A fitted model's guesses for real and hypothetical materials.

Mo$_{5}$Ge$_{3}$ (10$\bar{1}$2) surface (P6$_{3}$/mcm, #193) by ML-RPBE -> adsorption energy of OOH by RPBE 2.54 eV
SrAs$_{4}$O$_{11}$ (0001) surface (P6$_{3}$22, #182) by an ML model of the study of adsorption in HSE06+D4 (starting from r2SCAN's structures) -> adsorption energy of HCOO by HSE06+D4 -0.47 eV
CuCoO$_{4}$ (010) surface (Cmmm, #65) by an ML model of the study of adsorption in HSE06 (starting from r2SCAN's structures) -> adsorption energy of CO by HSE06 -0.88 eV
ordered In$_{0.5}$Ga$_{0.5}$Sb (112) surface (P$\bar{4}$m2, #115) by ML-BEEF-vdW, on RPBE's structures -> adsorption energy of N by BEEF-vdW 1.45 eV
As5S4 (P21/c), (001) surface by ML-BEEF-vdW, on RPBE's structures -> adsorption energy of O by BEEF-vdW 1.28 eV
ScFeO3 (Pnma), (121) surface by ML-RPBE -> adsorption energy of N by RPBE 1.83 eV
U$_{3}$Ru$_{2}$Rh$_{4}$ (001) surface (P$\bar{1}$, #2) by ML-r²SCAN -> adsorption energy of H by r2SCAN -0.66 eV
MgCoP2 (Cmcm), (041) surface by ML-RPBE -> adsorption energy of CO by RPBE -1.11 eV
Sr$_{2}$Ta$_{5}$N$_{9}$ (001) surface (P4/mmm, #123) by ML-RPBE -> adsorption energy of H by RPBE -0.36 eV
Cr$_{8}$ZnAl$_{3}$ (113) surface (P4/mmm, #123) by ML-RPBE -> adsorption energy of N by RPBE -1.49 eV
Sc$_{2}$Hf$_{2}$C$_{3}$ (101) surface (C2/m, #12) by an ML model of the study of adsorption in HSE06+D4 (starting from r2SCAN+rVV10's structures) -> adsorption energy of S by HSE06+D4 -3.74 eV
ordered YSe$_{0.25}$S$_{0.75}$ (21$\bar{3}$0) surface (P6$_{3}$/mmc, #194) by ML-RPBE -> adsorption energy of CO by RPBE -1.25 eV
Fe3GaSb (P-6m2), (11-20) surface by an ML model of the study of adsorption in HSE06 (starting from r2SCAN's structures) -> adsorption energy of HCOO by HSE06 -1.75 eV
LuPdGa$_{2}$ (010) surface (Cmcm, #63) by an ML model of the study of adsorption in HSE06 (starting from r2SCAN's structures) -> adsorption energy of O by HSE06 -1.31 eV
GdNpO$_{4}$ (001) surface (C2/m, #12) by an ML model of the study of adsorption in HSE06+D4 (starting from r2SCAN's structures) -> adsorption energy of H by HSE06+D4 -0.55 eV
CoNi5Al6 (Cmmm), (010) surface by ML-RPBE -> adsorption energy of OH by RPBE -0.38 eV
Ti$_{4}$ZnO$_{2}$ (010) surface (Cmcm, #63) by ML-RPBE -> adsorption energy of OH by RPBE -2.03 eV
TeNiLa2 (Cmcm), (010) surface by ML-RPBE -> adsorption energy of CO by RPBE -1.18 eV
Ta$_{2}$Pd$_{2}$Sn (201) surface (P4/mbm, #127) by an ML model of the study of adsorption in HSE06 (starting from r2SCAN+rVV10's structures) -> adsorption energy of H by HSE06 -0.89 eV
KHf$_{3}$N$_{4}$ (11$\bar{2}$0) surface (R3m, #160) by ML-RPBE -> adsorption energy of O by RPBE -1.42 eV
LiIrGe (210) surface (Pnma, #62) by ML-RPBE -> adsorption energy of O by RPBE 0.11 eV
Nb$_{4}$FeCSe$_{4}$S$_{2}$ (100) surface (Pmm2, #25) by an ML model of the study of adsorption in HSE06+D4 (starting from r2SCAN's structures) -> adsorption energy of OH by HSE06+D4 -0.09 eV
Ga$_{7}$Y$_{4}$Si$_{3}$ (001) surface (Cmmm, #65) by ML-RPBE -> adsorption energy of H by RPBE -0.05 eV
Ta$_{2}$Ti$_{12}$Bi$_{2}$MoPt$_{10}$ (001) surface (P4/mmm, #123) by an ML model of the study of adsorption in HSE06+D4 (starting from r2SCAN's structures) -> adsorption energy of NH3 by HSE06+D4 -0.55 eV
ScNiB$_{4}$ (211) surface (Pbam, #55) by an ML model of the study of adsorption in HSE06+D4 (starting from r2SCAN's structures) -> adsorption energy of H by HSE06+D4 -1.17 eV
Hf$_{3}$GeO$_{8}$ (10$\bar{1}$) surface (Pm, #6) by an ML model of the study of adsorption in HSE06 (starting from r2SCAN's structures) -> adsorption energy of CO by HSE06 -0.56 eV
CrSe (110) surface (I4$_{1}$/amd, #141) by ML-RPBE -> adsorption energy of Cl by RPBE -0.67 eV
Pt$_{7}$Ag (111) surface (Fm$\bar{3}$m, #225) by ML-r²SCAN -> adsorption energy of H by r2SCAN -0.67 eV
Tb2ZrAs2PPd15 (P4/mmm), (110) surface by ML-RPBE -> adsorption energy of COOH by RPBE -0.91 eV
orthorhombic HoAlO$_{3}$ (100) surface by ML-RPBE -> adsorption energy of C by RPBE 4.53 eV
Ni$_{8}$Cu$_{3}$Ga$_{4}$Sn$_{2}$V$_{2}$ (001) surface (P1, #1) by ML-r²SCAN -> adsorption energy of CH3 by r2SCAN 0.58 eV
La$_{2}$GaSi$_{3}$ (100) surface (Imm2, #44) by ML-RPBE -> adsorption energy of H by RPBE -0.21 eV